Machine-learning estimates, not calculations

formula  symmetry  system  method  result
monoclinic HfO2  P21/c  Ti in place of one Hf atom beside Ta replacing a Hf atom  ML-HSE06  binding energy of the pair in charge state -1 0.12 eV
4H-SiC  P63mc  interstitial Li next to interstitial vanadium (V, which isn't a vacancy)  ML-predicted HSE06 hybrid DFT  binding energy of the complex (positive = bound) for ($\mathrm{Li_{i}}$–$\mathrm{vanadium_{i}}$)$^{×}$ from $\mathrm{Li_{i}}^{•}$ + $\mathrm{vanadium_{i}}$′ 1.52 eV